Estimates, from a fitted model

# ML-estimated band gap [eV]; ML-estimated thermal conductivity [W/(m K)]; ML-estimated bulk modulus B [gigapascals]; ML-estimated volume per atom [Å³ per atom]; ML-estimated characteristic Debye temperature [K]
In0.21Nd0.79VO4 (indium neodymium vanadium oxide) 3.2, 3.4, 110, 14.07, 387
B0.98Pb0.02 1.3, 43, 200, 7.86, 1071
K4Sc6O11 5.4, 5.2, 110, 13.89, 542
CsLa0.95Nd0.05SrTe3 2.5, 0.9, 21, 41.6, 146
CsMg0.6W1.4O6 4.1, 1.3, 53, 16.70, 268
CsTiVS5 (cesium titanium vanadium sulfide) 0.9, 0.8, 24, 25.1, 228
C3Ga4 1.6, 10, 140, 12.69, 522
K2FeS2 (potassium iron sulfide) 1.7, 1.8, 26, 26.3, 236
Cs4Ge(AsSe3)4 (Pca21, no. 29) 1.6, 0.52, 14, 32.6, 136
Y0.3Pr0.7H3 (yttrium praseodymium hydride) 2.3, 3.3, 72, 10.73, 428
BaCo3P3N12 (Imma, no. 74) 2.3, 5.9, 90, 12.98, 481
La0.68Y0.32H3 (lanthanum yttrium hydride) 2.1, 3.4, 70, 10.81, 421
Cd0.2Ga0.8Sb0.78Te0.22 0.78, 4.9, 54, 29.4, 235
MgAs2O6 5.1, 12, 150, 9.91, 622
GeIMn7Se5 2.1, 1.4, 40, 22.6, 217
BiSeCl0.9I0.1 1.5, 0.73, 29, 27.9, 149
Na4Li4Cd2Sn3S12 2.7, 1.6, 31, 23.6, 244
K2Pd0.92Pt0.08Br4 (potassium palladium platinum bromide) 1.7, 0.9, 13, 33.7, 147
S0.4O0.6 3.5, 3.6, 10, 17.84, 214
Ba0.6Ca0.4SnO3 3.8, 3.5, 160, 13.37, 519
Ga1.99In0.01O3 (gallium indium oxide) 4.9, 12, 180, 10.43, 555
KSiPO5 7.8, 3.0, 76, 12.49, 575
Ta2O0.89S4.11 1.2, 2.5, 57, 20.6, 236
CsBi3F10 (cesium bismuth fluoride) 4.3, 0.67, 38, 16.34, 220